Compound; Theory; Remark; Φ_Bn [eV]
Fd-3m MgCu2(111) on F-43m CdS(111)A, fit 2; ML-r2SCAN+rVV10 with HSE06 band edges; this method failed a lab check; 0.2
SmRh (100) deposited on SnO2 (100), coincidence cell 3; ML-r2SCAN+rVV10 with HSE06 band edges; "this method failed a lab check; 4f levels left out"; -0.7
tetragonal YSi2 (001) deposited on BiOBr (001); ML-r2SCAN+rVV10 with HSE06 band edges; this method failed a lab check; -0.4
Al (100) deposited on Ba2PbO4 (001); ML-r2SCAN+rVV10 with HSE06 band edges; this method failed a lab check; -0.2
SrHg (100) deposited on monoclinic HfO2 (11-1); ML-r2SCAN+rVV10 with HSE06 band edges; this method failed a lab check; 0.9
TaB (111) deposited on CdBr2 (0001) [4H polytype]; ML-r2SCAN+rVV10 with HSE06 band edges; this method failed a lab check; 0.1
TaSi2 (10-10) deposited on BaTiF6 (11-20); ML-r2SCAN+rVV10 with HSE06 band edges; this method failed a lab check; 0.5
P-3m1 PtSe2(0001) on P-43n Ag3PO4(100); ML-r2SCAN+rVV10 with HSE06 band edges; this method failed a lab check; 0.9
Pm-3m ZrIr3(100) on P41212 TeO2(110); ML-r2SCAN+rVV10 with HSE06 band edges; this method failed a lab check; 2.0
Pm-3m NdB6(111) on P-3m1 La2O3(0001); ML-r2SCAN+rVV10 with HSE06 band edges; "this method failed a lab check; 4f levels left out"; 1.7
HfGe2 (010) deposited on CaO (100), coincidence cell 2; ML-r2SCAN+rVV10 with HSE06 band edges; this method failed a lab check; 1.4
Im-3m Mo(110) on P4/nmm NdSF(001); ML-r2SCAN+rVV10 with HSE06 band edges; "this method failed a lab check; 4f levels left out"; -0.2
YP (100) deposited on BiF3 (100), coincidence cell 2; ML-r2SCAN+rVV10 with HSE06 band edges; this method failed a lab check; 1.4
TaN (11-20) [P-6m2] deposited on CuPN2 (110); ML-r2SCAN+rVV10 with HSE06 band edges; this method failed a lab check; 2.0
Ti5Se4 (110) deposited on Sr3SiO (100); ML-r2SCAN+rVV10 with HSE06 band edges; this method failed a lab check; 0.9
P63/mmc AuSn(0001) on Fddd BaAu2P4(001); ML-r2SCAN+rVV10 with HSE06 band edges; this method failed a lab check; 0.5
Fe (110) deposited on Ta2O5 (110); ML-r2SCAN+rVV10 with HSE06 band edges; this method failed a lab check; 1.0
Ti8Se3 (001) deposited on SnO2 (100); ML-r2SCAN+rVV10 with HSE06 band edges; this method failed a lab check; -0.6
Ti5Si3 (10-10) deposited on SrO (100); ML-r2SCAN+rVV10 with HSE06 band edges; this method failed a lab check; 0.2
CuAl (001) deposited on TiPtSn (100); ML-r2SCAN+rVV10 with HSE06 band edges; this method failed a lab check; 0.7
R-3c Zr3O(0001) on R-3m CdCl2(0001); ML-r2SCAN+rVV10 with HSE06 band edges; this method failed a lab check; 0.4
WN (10-10) deposited on Al4CO4 (010); ML-r2SCAN+rVV10 with HSE06 band edges; this method failed a lab check; 2.0
P63/mcm Y5Si3(10-10) on Pmn21 Ag3AsS4(110); ML-r2SCAN+rVV10 with HSE06 band edges; this method failed a lab check; 0.5
LuIr2 (111) deposited on Ga2S3 (010); ML-r2SCAN+rVV10 with HSE06 band edges; this method failed a lab check; 1.2
Pnma SrRuO3(101) on Fm-3m ZrO2(110); ML-r2SCAN+rVV10 with HSE06 band edges; this method failed a lab check; 2.3
Cmcm TiSi2(010) on Pbam Bi2Al4O9(001), fit 2; ML-r2SCAN+rVV10 with HSE06 band edges; this method failed a lab check; 1.3
Ag (100) deposited on AlN (11-20), coincidence cell 2; ML-r2SCAN+rVV10 with HSE06 band edges; this method failed a lab check; 2.9
Ti2InN (0001) deposited on PtS (100); ML-r2SCAN+rVV10 with HSE06 band edges; this method failed a lab check; 0.8
Co2Si (100) deposited on Cu2CdSiSe4 (110); ML-r2SCAN+rVV10 with HSE06 band edges; this method failed a lab check; 0.6
C2/m CuAl(10-1) on Pnma BaCu2Se2(100); ML-r2SCAN+rVV10 with HSE06 band edges; this method failed a lab check; 0.9
Fm-3m Au(110) on F-43m SiGe(110); ML-r2SCAN+rVV10 with HSE06 band edges; this method failed a lab check; 0.8
CrO2 (100) deposited on rhombohedral LaAlO3 (10-14); ML-r2SCAN+rVV10 with HSE06 band edges; this method failed a lab check; 3.2